Estimates, from a fitted model

For each compound: ML-estimated index n; ML-estimated fundamental band gap [eV]; ML-estimated θ_D [K]; ML-estimated volume per atom [Å³]
Pb0.591Cd0.277Ba0.033Sr0.099F2 (Fm-3m), 1.7 5.42 237 15.83
F3 Na1 Pd1, 1.7 2.62 307 13.32
Br6 K2 W1 (Fm-3m), 1.9 1.51 126 31.2
Si0.95Sn0.05, 3.6 0.96 560 20.8
Ga0.0156Zr0.9844O2, 2.2 5.44 585 11.40
Na2CaSe2O8, 1.6 4.80 350 13.80
Ag2 Co1 H12 O14 S2, 1.6 3.66 299 9.70
S0.1O0.9, 1.5 4.07 194 15.50
Cs0.2K0.8O1.87, 1.5 1.78 208 19.50
O3 S1 Sr1, 1.7 5.81 355 14.30
C6 Cs3 Fe1 N6, 1.6 3.83 207 21.2
Tl2Mn2(TeO4)3 (P213), 2.0 2.28 297 14.31
F6 Mn1 Mo1, 1.5 2.60 286 14.37
Ba2 K2 O12 S3, 1.6 7.65 316 14.99
O5 S1 Sr2, 1.6 5.69 364 14.44
SbS0.98IO0.02, 3.3 1.90 146 29.6
Y0.25La0.75N0.94, 2.8 1.35 387 17.57
Ca4 Pt1 Se6, 2.9 1.31 235 24.4
Br6 Pt1 Rb2, 2.1 1.81 124 31.6
Na0.4K1.6CaS2O8, 1.5 7.67 389 14.25
Tl2Hg2S3O12, 1.8 3.99 205 15.01
Mg2.87Fe0.13P2O8, 1.5 4.91 613 11.87
Cs3LaP2O8, 1.7 6.97 273 18.34
Cd1 Cl1 H1, 1.9 4.27 175 19.46